Machine-learning estimates, not calculations

| formula | method | work of separation [J/m²] |
|---|---|---|
| Pm-3m LaPb3(111) on Im-3m Cr(100) | ML-r2SCAN+rVV10 | 1.78 |
| P6422 TaSi2(10-11) on Pm-3m Sc3InN(110) | ML-r2SCAN+rVV10 | 2.71 |